Machine-learning estimates, not calculations

Q: What does surrogate HSE06 give for Ge_i carrying total charge +2 in Al2O3 (θ-phase)?
A: The migration enthalpy is 0.88 eV.

Task: estimate the estimated r2SCAN result for Fe_int [+2] in GaAs (F-43m) (zinc-blende).
Answer: activation energy for migration 0.59 eV

Q: What does ML-r2SCAN give for Hf in interstitial configuration with charge +4 in CdTe (F-43m) (zinc-blende)?
A: The kinetic barrier to long-range diffusion is 1.43 eV.

Task: estimate the ML-predicted r2SCAN result for S(i) in charge state +1 in InP (F-43m) (zinc-blende).
Answer: migration barrier 1.08 eV

Q: What does ML-estimated r2SCAN give for vacancy-assisted Ti on Si sites (with V_Si) in NiSi2 (fluorite-type)?
A: The migration barrier is 1.94 eV.

Task: estimate the ML-predicted r2SCAN result for Ga atom at an interstitial site in charge state +1 in TiO2 (I41/amd) (anatase).
Answer: migration barrier 0.95 eV

Task: estimate the ML-predicted r2SCAN result for Co atom at an interstitial site with charge 0 in GeO2 (α-quartz).
Answer: migration barrier 0.36 eV

Q: What does surrogate HSE06 give for the -2 state of the S_O-V_O pair in HfO2 (P21/c) (monoclinic)?
A: The migration energy is 3.45 eV.

Q: What does ML-estimated r2SCAN give for Cl(C) diffusing via V(C) with charge +2 in 4H-SiC?
A: The migration barrier is 4.15 eV.

Task: estimate the ML-predicted r2SCAN result for interstitial Mg atoms, q = 0 in Y2O3 (Ia-3) (bixbyite).
Answer: migration enthalpy 1.07 eV

Task: estimate the ML-r2SCAN result for Mo(i)(+1) in Sc2O3 (bixbyite).
Answer: migration barrier 2.01 eV

Task: estimate the ML-estimated HSE06 result for Ag on interstitial sites carrying total charge +2 in In2O3 (Ia-3) (bixbyite).
Answer: energy barrier for diffusion (excluding formation) 0.82 eV

Q: What does ML-estimated r2SCAN give for the 0 state of C-site Pt with an adjacent C vacancy in C (diamond-cubic)?
A: The migration barrier is 8.53 eV.

Task: estimate the ML-r2SCAN result for Cr_Nb + V_Nb complex in Nb (bcc).
Answer: rate-limiting migration barrier 1.02 eV

Task: estimate the ML-predicted r²SCAN result for diffusion of interstitial vanadium in zirconium(IV) oxide (ZrO2) (P21/c, monoclinic) (monoclinic, +2 charge state).
Answer: migration barrier 2.77 eV